Surrogate-model predictions

CaCN2(01-12) with an ε-GaSe(0001) overlayer by ML-estimated r2SCAN+rVV10 -> work of separation 0.28 J/m²
Pnma TiB(001) on Fm-3m Ac(100) by ML-estimated r2SCAN+rVV10 -> work of separation 2.32 J/m²
NdCd(100) with a TiB(001) overlayer by ML-estimated r2SCAN+rVV10 -> work of separation 3.19 J/m²
Ba(110) coating on HfSiO4(100) by ML-estimated r2SCAN+rVV10 (remark: this method failed a lab check: a work of adhesion's change between two substrates) -> work of separation 0.89 J/m²
Pb2ZrTiO6(110) [perovskite (100)] with a KNbO3(100) overlayer by ML-estimated r2SCAN+rVV10 -> work of separation 1.22 J/m²
FePt(101) with a CuAl2(101) overlayer by ML-estimated r2SCAN+rVV10 -> work of separation 3.52 J/m²
CuInO2(01-12) with a TaC(100) overlayer by ML-estimated r2SCAN+rVV10 (remark: this method failed a lab check: work of separation) -> work of separation 2.02 J/m²
P63/mmc PdTe(10-11) on Pnma Sr3SiO(100) by ML-estimated r2SCAN+rVV10 (remark: this method failed a lab check: work of separation) -> work of separation 1.52 J/m²
Im-3m Na(110) on P21/m Pt6Si5(001) by ML-estimated r2SCAN+rVV10 -> work of separation 1.73 J/m²
NbGe2(10-10) with a PtAl(110) overlayer by ML-estimated r2SCAN+rVV10 -> work of separation 3.39 J/m²
AgGaTe2(101) with an YNiSb(110) overlayer by ML-estimated r2SCAN+rVV10 -> work of separation 1.34 J/m²
TiAl(101) coating on W2C(111) by ML-estimated r2SCAN+rVV10 (remark: this method has passed no lab check, and failed one on pairs that react) -> work of separation 3.81 J/m²
P42/mnm CoGa3(111) on F-43m AlSb(111)B by ML-estimated r2SCAN+rVV10 (remark: this method failed a lab check: work of separation) -> work of separation 1.66 J/m²
P42/mnm TaO2(101) on R-3 CaMgC2O6(10-11) by ML-estimated r2SCAN+rVV10 (remark: this method failed a lab check: work of separation) -> work of separation 1.09 J/m²
PtSn(10-11) with a FePt(001) overlayer by ML-estimated r2SCAN+rVV10 -> work of separation 3.24 J/m²
Cr3C(010) with a TaN(10-11) [P-62m] overlayer by ML-estimated r2SCAN+rVV10 -> work of separation 4.68 J/m²
FeRh(100) with an YGa2(0001) overlayer by ML-estimated r2SCAN+rVV10 -> work of separation 3.22 J/m²
Ce(111) coating on HfGeO4(112) by ML-estimated r2SCAN+rVV10 (remark: this method failed a lab check: a work of adhesion's change between two substrates) -> work of separation 3 J/m²
AlInN2(010) [wurtzite (10-10)] with a Gd2BiO2(001) overlayer by ML-estimated r2SCAN+rVV10 (remark: this method failed a lab check: work of separation) -> work of separation 2.28 J/m²
TeO3(01-12) with a Ta2Ni(101) overlayer by ML-estimated r2SCAN+rVV10 (remark: this method failed a lab check: work of separation) -> work of separation 8.32 J/m²
LiOH(001) with a Pt(100) overlayer by ML-estimated r2SCAN+rVV10 (remark: this method failed a lab check: work of separation) -> work of separation 0.45 J/m²
Ir(111) coating on RuB2(210) by ML-estimated r2SCAN+rVV10 (remark: this method has passed no lab check, and failed one on pairs that react) -> work of separation 4.1 J/m²
NbIr3(111) with a TaS2(0001) overlayer by ML-estimated r2SCAN+rVV10 -> work of separation 2.45 J/m²
YZn(100) with a TaN(10-10) [P-62m] overlayer by ML-estimated r2SCAN+rVV10 -> work of separation 3.89 J/m²